Surrogate-model predictions

An As_{C}-K_{i} pair in diamond (C) was studied in ML-estimated DFT-HSE06 (remark: shallow levels aren't counted), where its donor ionization energy (1+/0) equals 1.16 eV.
Ca on Mo's site next to a vacancy of S in 2H-MoS2 [P63/mmc] was studied in surrogate DFT-HSE06, where its association energy (energy cost of separating the pair) for (Ca_{Mo}-V_{S})′ formed from Ca_{Mo}′ + V_{S}× equals 1.12 eV.
Within estimated DFT-HSE06, Be on Zn's site next to interstitial C in zinc-blende ZnSe [F-43m] (remark: shallow levels aren't counted) is found to have an acceptor ionization energy (0/1-) of 1.92 eV.
Nb on B's site next to Ta on B's site in h-BN [P63/mmc] was studied in ML-estimated DFT-HSE06 (remark: shallow levels aren't counted), where its E(4+/3+) - E_VBM equals 0.72 eV.
A Mo_{Si}-V_{Si} pair in N2 O1 Si2 [Cmc2_1] was studied in ML-DFT-HSE06, where its association energy (energy cost of separating the pair) for (Mo_{Si}-V_{Si})• formed from Mo_{Si}• + V_{Si}× equals 1.67 eV.
Ge-vacancy-assisted migration of Ge-site P in diamond-cubic Ge (q = 0) was studied in estimated DFT-r2SCAN, where its migration barrier equals 1.32 eV.
Within ML-predicted DFT-HSE06, a Te_{P}-N_{i} pair in zinc-blende InP (remark: shallow levels aren't counted) is found to have an E_CBM - E(2+/1+) of 1.23 eV.
A Cd_{Ga}-O_{i} pair in β-Ga2O3 was studied in ML-DFT-HSE06 (remark: shallow levels aren't counted), where its E(2+/1+) - E_VBM equals 0.43 eV.
Within ML-DFT-HSE06, La on Hf's site next to Lu on Hf's site in HfO2 [Pca21] (remark: shallow levels aren't counted) is found to have an E(0/2-) - E_VBM of 1.09 eV.
Within ML-estimated DFT-HSE06, a Sc_{Al}-Ta_{Al} pair in theta-Al2O3 (remark: shallow levels aren't counted) is found to have an E(1-/2-) - E_VBM of 6.36 eV.
Te migration by the vacancy mechanism in HfSiO4 [I41/amd] (zircon-type, on O's site, paired with a vacancy of O, charge 0) was studied in ML-predicted DFT-r2SCAN, where its migration barrier equals 4.42 eV.
Within estimated DFT-HSE06, a Zr_{Zn}-V_{Te} pair in sphalerite ZnTe is found to have an association energy (energy cost of separating the pair) for (Zr_{Zn}-V_{Te})•• formed from Zr_{Zn}•• + V_{Te}× of 0.53 eV.
A Mg_{Al}-Ni_{Al} pair in wurtzite AlN [P6_3mc] was studied in surrogate DFT-HSE06 (remark: shallow levels aren't counted), where its E(1-/2-) - E_VBM equals 2.07 eV.
Within ML-estimated DFT-HSE06, interstitial Co next to interstitial Cu in diamond cubic Si [Fd-3m] is found to have an association energy (energy cost of separating the pair) for (Co_{i}-Cu_{i})• formed from Co_{i}• + Cu_{i}× of 0.29 eV.
Within ML-DFT-r2SCAN, Ti-vacancy-assisted migration of Ti-site Y in rutile TiO2 (q = -5) is found to have a migration barrier of 1.95 eV.
A Ta_{Ga}-N_{i} pair in zinc-blende GaAs [F-43m] was studied in ML-estimated DFT-HSE06 (remark: shallow levels aren't counted), where its E(1+/0) - E_VBM equals 0.98 eV.
Within ML-predicted DFT-HSE06, Si on O's site next to Sr on Zr's site in monoclinic ZrO2 [P21/c] (remark: shallow levels aren't counted) is found to have an E(3-/4-) - E_VBM of 4.09 eV.
Within surrogate DFT-r2SCAN, B_{i} diffusion in bulk 2H-WSe2 (q = +3) is found to have a migration barrier of 1.03 eV.
Within ML-predicted DFT-HSE06, Al on In's site next to Ti on Ga's site in InGaZnO4 [P2/m] (an ordered alloy) is found to have an association energy (energy cost of separating the pair) for E_F = E_v + E_g/2 of 0.06 eV.
Si-vacancy-assisted migration of Si-site N in 4H-SiC (q = 0) was studied in ML-predicted DFT-r2SCAN, where its migration barrier equals 6.6 eV.
A C_{Sc}-Cu_{i} pair in cubic Sc2O3 [Ia-3] was studied in estimated DFT-HSE06 (remark: shallow levels aren't counted), where its E(2-/3-) - E_VBM equals 5.02 eV.
A Hf_{Si}-P_{Si} pair in β-Si3N4 was studied in ML-DFT-HSE06, where its association energy (energy cost of separating the pair) for (Hf_{Si}-P_{Si})′′ formed from Hf_{Si}′ + P_{Si}′ equals 0.91 eV.
Within surrogate DFT-HSE06, a C_{Mg}-La_{Mg} pair in rock-salt MgO is found to have an association energy (energy cost of separating the pair) for (C_{Mg}-La_{Mg})× formed from C_{Mg}′ + La_{Mg}• of 1.24 eV.
A La_{In}-Mn_{In} pair in cubic In2O3 was studied in estimated DFT-HSE06, where its association energy (energy cost of separating the pair) for (La_{In}-Mn_{In})• formed from La_{In}× + Mn_{In}• equals 0.23 eV.
La-vacancy-assisted migration of La-site Cd in hexagonal La2O3 (q = -3) was studied in ML-predicted DFT-HSE06, where its migration barrier equals 1.56 eV.
Within ML-DFT-HSE06, a Na_{Ge}-Se_{O} pair in quartz-type GeO2 is found to have an association energy (energy cost of separating the pair) for (Na_{Ge}-Se_{O})′′ formed from Na_{Ge}′′ + Se_{O}× of 2.02 eV.
Mo_{i} diffusion in rutile SnO2 (q = +4) was studied in estimated DFT-r2SCAN, where its migration barrier equals 1.4 eV.
Cd_{i} diffusion in ordered ferroelectric HfZrO4 (q = 0) was studied in ML-DFT-r2SCAN, where its migration barrier equals 1.37 eV.
Within ML-estimated DFT-HSE06, interstitial Cl next to interstitial O in zinc-blende AlAs [F-43m] (remark: shallow levels aren't counted) is found to have an E(1+/1-) - E_VBM of 1.26 eV.
Within ML-estimated DFT-HSE06, a Ca_{Ga}-C_{i} pair in wurtzite GaN is found to have an association energy (energy cost of separating the pair) for (Ca_{Ga}-C_{i})× formed from Ca_{Ga}′ + C_{i}• of 1.02 eV.
A Sr_{Si}-V_{O} pair in zircon (ZrSiO4) was studied in surrogate DFT-HSE06, where its association energy (energy cost of separating the pair) for (Sr_{Si}-V_{O})′′ formed from Sr_{Si}′′ + V_{O}× equals 1.2 eV.
Within surrogate DFT-HSE06, a P_{Si}-K_{i} pair in low quartz (SiO2) (remark: shallow levels aren't counted) is found to have an E(0/2-) - E_VBM of 7.41 eV.